compound, space group, system, functional, remark, result
"In0.25Ga0.75As0.6875Sb0.3125/In0.4375Al0.1875Ga0.375As, (001) orientation, at the in-plane lattice constant of GaAs0.25Sb0.75", -, -, ML-HSE06+SOC, this method failed a lab check, barrier height for holes going from the first layer to the second layer 0.33 eV
ZrAl3, I4/mmm, (110) surface, ML-DFT-r2SCAN, -, vacuum work function 3.99 eV
amorphous Se61Ge22As12P5, -, -, ML-r²SCAN+rVV10, a learned potential made the glass, gravimetric density 4.15 g/cm3
"In0.8125Ga0.1875As0.5P0.5/Al0.875Ga0.125As0.0625Sb0.9375, (001) orientation, at the in-plane lattice constant of InP", -, -, ML-HSE06+SOC, this method failed a lab check, barrier height for electrons going from the first layer to the second layer 0.78 eV
La4AlSe3, Pm-3m, -, ML-r²SCAN+rVV10, -, shear modulus μ 36.3 GPa
monoclinic Ba2PdIrO6 (31-1) surface, "C2/m, No. 12", from the bulk band edges, ML-DFT-HSE06, -, ionization potential 5.81 eV
"Ge0.875Sn0.125/Si0.71875Ge0.28125, (001) orientation, at the in-plane lattice constant of Ge", -, -, ML-HSE06+SOC, this method failed a lab check, barrier height for electrons going from the first layer to the second layer -0.48 eV
ThNI, P4/nmm, S on N's site, ML-DFT-HSE06, further charges may be stable, transition level ε(0/+) measured from the VBM 3.68 eV